Y$_{2}$In$_{2}$Si$_{3}$ in C2/m; ML-r²SCAN, quasi-harmonic to first order; α$_{V}$/3 at 300 K (r2SCAN): 12 10⁻⁶/K
ScNO$_{4}$ in P4/mbm; ML-r²SCAN, quasi-harmonic to first order; α$_{V}$/3 at 300 K (r2SCAN): 14 10⁻⁶/K
Zn$_{3}$BeSe$_{4}$ in I$\bar{4}$2m; ML-r²SCAN, quasi-harmonic to first order; α$_{V}$/3 at 300 K (r2SCAN): 8 10⁻⁶/K
Mg$_{2}$TiS$_{4}$ in Fd$\bar{3}$m; ML-r²SCAN, quasi-harmonic to first order; α$_{V}$/3 at 300 K (r2SCAN): 9 10⁻⁶/K
Hf$_{7}$Mg$_{6}$Si$_{6}$B$_{18}$ in Pm; ML-DFT (r2SCAN); α$_{V}$/3 at 300 K: 8 10⁻⁶/K
Ca$_{2}$La$_{7}$Sb$_{4}$N$_{3}$ in P6$_{3}$/mmc; ML-DFT (r2SCAN); α$_{V}$/3 at 300 K: 12 10⁻⁶/K
DyCoGe in Pnma; ML-r²SCAN, quasi-harmonic to first order; α$_{V}$/3 at 300 K (r2SCAN): 12 10⁻⁶/K
Ti$_{3}$Os$_{3}$Si$_{2}$P in P$\bar{6}$2m; ML-DFT (r2SCAN); α$_{V}$/3 at 300 K: 7 10⁻⁶/K
ThCuSiTe in P4/nmm; ML-r²SCAN, quasi-harmonic to first order; α$_{V}$/3 at 300 K (r2SCAN): 14 10⁻⁶/K
C$_{12}$H$_{14}$CaN$_{4}$O$_{8}$ in C2/c; ML-DFT (r2SCAN); α$_{V}$/3 at 300 K: 18 10⁻⁶/K
Mn3Pd in P-4m2; ML-DFT (r2SCAN); α$_{V}$/3 at 300 K: 14 10⁻⁶/K
Zr6Al6N in Fd-3m; ML-DFT (r2SCAN); α$_{V}$/3 at 300 K: 8 10⁻⁶/K
ScTa$_{2}$TiB$_{2}$Pt$_{2}$ in P3m1; ML-DFT (r2SCAN); α$_{V}$/3 at 300 K: 7 10⁻⁶/K
Zn$_{2}$GeO$_{3}$ in Pma2; ML-r²SCAN, quasi-harmonic to first order; α$_{V}$/3 at 300 K (r2SCAN): 5 10⁻⁶/K
TiO in Pmmn; ML-r²SCAN, quasi-harmonic to first order; α$_{V}$/3 at 300 K (r2SCAN): 7 10⁻⁶/K
LaMnZnGe4 in P312; ML-DFT (r2SCAN); α$_{V}$/3 at 300 K: 16 10⁻⁶/K
MoAs (molybdenum monoarsenide) in Pnma; ML-r²SCAN, quasi-harmonic to first order; α$_{V}$/3 at 300 K (r2SCAN): 8 10⁻⁶/K
ThTi$_{5}$ in P6/mmm; ML-r²SCAN, quasi-harmonic to first order; α$_{V}$/3 at 300 K (r2SCAN): 9 10⁻⁶/K
BaTiP$_{2}$S$_{8}$ in P$\bar{3}$; ML-r²SCAN, quasi-harmonic to first order; α$_{V}$/3 at 300 K (r2SCAN): 21 10⁻⁶/K
Ta2MoN5 in P-1; ML-r²SCAN, quasi-harmonic to first order; α$_{V}$/3 at 300 K (r2SCAN): 5 10⁻⁶/K
TiNb$_{7}$P$_{12}$ in Pm; ML-r²SCAN, quasi-harmonic to first order; α$_{V}$/3 at 300 K (r2SCAN): 8 10⁻⁶/K
Na4YBe3C2N7 in Pbcn; ML-r²SCAN, quasi-harmonic to first order; α$_{V}$/3 at 300 K (r2SCAN): 16 10⁻⁶/K
MgNi$_{3}$Si$_{2}$ in P6$_{3}$/mmc; ML-r²SCAN, quasi-harmonic to first order; α$_{V}$/3 at 300 K (r2SCAN): 13 10⁻⁶/K
CaIr$_{4}$B$_{4}$ in P4$_{2}$/n; ML-r²SCAN, quasi-harmonic to first order; α$_{V}$/3 at 300 K (r2SCAN): 6 10⁻⁶/K